Calculated results with some random noise added

According to approximate HSE06, sodium in place of one strontium atom beside substitutional magnesium on the titanium sublattice in tetragonal SrTiO3 (remark: sensitive to the host's soft mode; the perfect host can distort, which the reference lacks; the host may rearrange around Mg_Ti–Na_Sr(-1)) has a E_C − ε(-1/-3) of 2.65 eV.

According to approximate HSE06, W on Hf's site next to a vacancy of O in monoclinic HfO2 has a depth of the +4/+3 level below the CBM of 3.27 eV.

At the approximate HSE06 level, a Si atom occupying a Hf site beside a Si atom occupying a Hf site in hafnon, HfSiO4 (remark: some electrons of Si_Hf–Si_Hf(-4) may be the host's own; Si_Hf–Si_Hf(-4) may not be converged) shows a transition level below conduction band (-2/-4) of 0.67 eV.

At the approximate HSE06 level, the S-on-O substitution and Zr on the Ga sublattice on neighbouring sites in β-Ga2O3 (remark: S_O–Zr_Ga(+5) may not be converged; the host may rearrange around S_O–Zr_Ga(+5)) shows a +5/+3 thermodynamic level below the CBM of 3.8 eV.

At the approximate HSE06 level, the Al_Ga-V_N pair in α-GaN shows a +3/+1 level below the conduction band minimum of 2.82 eV.

At the approximate HSE06 level, C on the S site next to a Ti_Mo substitution in molybdenite (MoS2) in P63/mmc shows a 0/-1 thermodynamic level below the CBM of 0.83 eV.

According to approximate HSE06, the nearest-neighbour pair of the C_Si substitutional defect and an interstitial N atom in 4H-SiC in P63mc (remark: C_Si–N_i(+1) can rearrange into a lower defect; the host may rearrange around C_Si–N_i(+1); C_Si–N_i(0) can rearrange into a lower defect; C_Si–N_i can rearrange into a lower defect) has a charge transition level (+1/0) below the conduction band minimum of 1.13 eV.

According to approximate HSE06, the Al_Si-Sn_Si complex in α-quartz SiO2 in P3221 (remark: some electrons of Al_Si–Sn_Si(-2) may be the host's own) has a depth of the -1/-2 level below the CBM of 0.3 eV.

At the approximate HSE06 level, the C_Si-H_i pair in SiGe, ordered as zinc blende (the real alloy is random) (remark: C_Si–H_i(+1) can rearrange into a lower defect; C_Si–H_i can rearrange into a lower defect) shows a +1/0 transition level relative to the CBM (downward) of 0.75 eV.

According to approximate HSE06, O on N's site next to O on N's site in orthorhombic Si2N2O (remark: the host may rearrange around O_N–O_N(-1)) has a depth of the -1/-2 level below the CBM of 1.9 eV.

According to approximate HSE06, Hf on Al's site next to a vacancy of O in alpha-Al2O3 has a +1/0 thermodynamic level below the CBM of 2.55 eV.

At the approximate HSE06 level, the C_B-O_N pair in BN in F-43m shows a 0/-1 transition level relative to the CBM (downward) of -0.11 eV.

According to approximate HSE06, the Zn_Ga substitutional defect and a single As vacancy on neighbouring sites in CuAu-I ordered InGaAs2 (an ordered alloy) has a transition level below conduction band (+2/0) of 0.74 eV.

According to approximate HSE06, a complex of interstitial oxygen and interstitial oxygen in bixbyite Y2O3 has a depth of the +2/+1 level below the CBM of 5.36 eV.

According to approximate HSE06, carbon replacing an oxygen atom in hexagonal La2O3 (remark: the host may rearrange around C_O(+2)) has a charge transition level (+2/0) below the conduction band minimum of 1.74 eV.